Machine-learning estimates, not calculations

We ran ML-predicted r²SCAN+rVV10 on Sc(0001) on GeO2(110) (rutile structure) (remark: this method failed a lab check: a work of adhesion's change between two substrates) and found that its work of separation W_sep is 3.6 J/m^2.
When Cmcm TaB(010) on I-42m Ag2BaGeS4(110) is calculated with ML-predicted r²SCAN+rVV10 (remark: this method failed a lab check: work of separation), the work of separation W_sep is 2.4 J/m^2.
We ran ML-predicted r²SCAN+rVV10 on SiO₂ (100) (I4̄2d) on top of RbErO₂ (0001) and found that its work of separation W_sep is 0.6 J/m^2.
When Ta (110) in contact with B-ended ZrB₂ (0001) is calculated with ML-predicted r²SCAN+rVV10 (remark: this method has passed no lab check, and failed one on pairs that react), the work of separation W_sep is 7.5 J/m^2.